Learned estimates of DFT results for possibly hypothetical materials (not first-principles results)

[ML-DFT-r2SCAN] Na6Ca2H17Ir2Au (space group P1): effective hole mass = 5 m₀
[ML-r2SCAN+rVV10] RaSrTe4 (space group P4/nbm): effective hole mass = 0.4 m₀
[ML-r2SCAN+U] InGaCr2O6 (space group R3): effective hole mass = 5 m₀
[ML-r2SCAN+U] Sr4LaAl2BiO10 (space group Pm): effective hole mass = 1.7 m₀
[ML-DFT-r2SCAN] Fr2KGdF6 (space group R3m): effective hole mass = 19 m₀
[ML-r2SCAN+rVV10, averaged at 300 K] Ti3Ge2O10 (space group Cmm2): average hole effective mass = 1.9 m₀
[ML-DFT-r2SCAN] Ba3IO6 (space group R-3): effective hole mass = 7 m₀
[ML-DFT-r2SCAN] BaZnOS (space group Pca21): effective hole mass = 1.3 m₀
[ML-r2SCAN+rVV10] SnGeSe2 (space group Pm): effective hole mass = 0.25 m₀
[ML-r2SCAN+U] CsK2PmO4 (space group Fmm2): effective hole mass = 4 m₀
[ML-r2SCAN+U] CdCoF5 (space group C2/c): effective hole mass = 4 m₀
[ML-DFT-r2SCAN] KTeO2F (space group P21/c): effective hole mass = 5 m₀
[ML-r2SCAN+rVV10] TlCuSe4 (space group Pna21): effective hole mass = 1.4 m₀
[ML-DFT-r2SCAN] Cs2RuH8 (space group C2/c): effective hole mass = 24 m₀
[ML-DFT-r2SCAN] ZrZnAsN (space group Pmmn): effective hole mass = 0.28 m₀
[ML-r2SCAN+rVV10] NdCl3·6H2O (space group P2/c): effective hole mass = 7 m₀
[ML-DFT-r2SCAN] Cs2NiFe(CO)6 (space group Fm-3m): effective hole mass = 8 m₀
[ML-DFT-r2SCAN] NaAlP2O7 (space group P21/c): effective hole mass = 5 m₀
[ML-DFT-r2SCAN] Ba5Lu6S14 (space group I222): effective hole mass = 1.1 m₀
[ML-r2SCAN+U] MgV2F7 (space group P21/c): effective hole mass = 16 m₀
[ML-r2SCAN+U+rVV10] K2TlCrBr6 (space group C2/m): effective hole mass = 1.4 m₀
[ML-DFT-r2SCAN] ScCuW2O8 (space group P2/c): effective hole mass = 4 m₀
[ML-DFT-r2SCAN] CaPtS2F8 (space group Fmm2): effective hole mass = 8 m₀
[ML-r2SCAN+rVV10] MgBe5Pd2Te8 (space group P-4m2): effective hole mass = 0.6 m₀
[ML-DFT-r2SCAN] HfMoO4 (space group P2/c): effective hole mass = 4 m₀
[ML-r2SCAN+rVV10] In2Al3As5 (space group P63): effective hole mass = 0.6 m₀
[ML-DFT-r2SCAN] MnMoN2 (space group Pbcm): effective hole mass = 1.0 m₀
[ML-DFT-r2SCAN] MnAl2Se3S (space group P1): effective hole mass = 3 m₀
[ML-DFT-r2SCAN] Y5Pt4AuSnSb4 (space group I-4): effective hole mass = 0.5 m₀
[ML-r2SCAN+rVV10] Rb2In2As2O (space group P63/mmc): effective hole mass = 0.6 m₀
[ML-r2SCAN+U] Ca2ScWO6 (space group C2/m): effective hole mass = 6 m₀
[ML-DFT-r2SCAN] Y3AuSiS7 (space group P63): effective hole mass = 1.4 m₀